{"compound": "tetragonal AlNb2SiAs2", "space_group": "P-4m2", "method": "ML-r²SCAN", "reflectance (λ = 633 nm) [%]": 45.3}
{"compound": "cubic Au7Pd6MgCa2", "space_group": "Fm-3m", "method": "ML-r²SCAN", "reflectance (λ = 633 nm) [%]": 56.9}
{"compound": "hexagonal SnAuYb", "space_group": "P-62m", "method": "ML-r²SCAN", "reflectance (λ = 633 nm) [%]": 54.5}
{"compound": "hexagonal Ti6SiSe2", "space_group": "P-62m", "method": "ML-r²SCAN", "reflectance (λ = 633 nm) [%]": 62.4}